ML estimates for known or invented materials.

Within ML-r2SCAN+rVV10, the (013) surface of K3CuS2F2 in Immm is found to have an ionisation energy of 3.65 eV.
The (101) surface of PtS in P42/mmc was studied in ML-r2SCAN+rVV10, where its ionisation energy equals 5.72 eV.
The (201) surface of Sr4SeF6 in P42/nmc was studied in ML-r²SCAN, where its ionisation energy equals 4.44 eV.
Within ML-r2SCAN+U+rVV10, the (01$\bar{1}$1) facet of trigonal Hg$_{3}$TiS$_{2}$F$_{6}$ in P$\bar{3}$m1 is found to have an ionisation energy of 7.40 eV.
The (001) facet of orthorhombic FrScI$_{4}$ in Pnma was studied in ML-r²SCAN, where its ionisation energy equals 6.40 eV.
Within ML-r²SCAN, the (210) facet of monoclinic dibarium stannate in Pm is found to have an ionisation energy of 4.35 eV.
Within ML-r2SCAN+rVV10, the (103) facet of tetragonal Ga$_{2}$Se$_{2}$S in I4$_{1}$md is found to have an ionisation energy of 5.97 eV.
Within ML-r²SCAN, the (112) facet of orthorhombic YAlSe$_{3}$ in Pnma is found to have an ionisation energy of 5.94 eV.